These calculated values have been blurred a little, so none is exact

monoclinic ZrO2 [P21/c], nearest-neighbor pair of the O vacancy and Ti at a Zr site
functional: approximate HSE06
binding energy (positive if they attract) (Ti_Zr(0) + v_O(+2) → Ti_Zr–v_O(+2)): 0.3 eV